formula & space group & theory & plasma frequency [eV] \\
\hline
Mg2Zn5Sb & Pbam & ML-r2SCAN & 6.58 \\